Machine-learning estimates for real and hypothetical materials (not simulated directly)

[ML-r²SCAN+rVV10] non-crystalline Hf₂₇.₆La₁₁.₈O₃₅.₇N₂₄.₈ (remark: a learned potential made the glass): energy of formation = -2.9 eV per atom
[ML-r²SCAN+rVV10] SmScSe3 (Pnma), neutral Se vacancy, Se-rich: energy of formation = 3.7 eV
[ML-r²SCAN+rVV10 with HSE06 band edges] 1L Bi₂Se₃/PdBi₂ (remark: this method failed a lab check): Schottky barrier height for electrons = -0.8 eV
[ML-r²SCAN] SnFeOSe (Pnma), (100) surface, from the bulk band edges: valence band maximum below the vacuum level = 4.5 eV